Values estimated by a neural network for real and hypothetical materials:

Within ML-r²SCAN, Ga1 La2 Si26 [R-3m, rhombohedral] is found to have a mean interband ε″ (800–2500 nm) of 11.5. Al1 Ca2 In2 Mg1 [P6mm, hexagonal] was studied in ML-r²SCAN, where its mean interband ε″ (800–2500 nm) equals 26.4.